ML estimates for materials that may not exist (not calculations).

ML-r2SCAN+rVV10 run on monolayer BiOCl on Au(100) finished: work of separation without relaxation = 0.40 J/m^2
ML-r2SCAN+rVV10 run on ML InSe/Cu(100) interface finished: work of separation without relaxation = 0.85 J/m^2
ML-r2SCAN+rVV10 run on monolayer GaSe on TiN(100) finished: work of separation without relaxation = 0.59 J/m^2
ML-r2SCAN+rVV10 run on ML HfS2/Ti3C2Cl2 interface finished: work of separation without relaxation = 0.24 J/m^2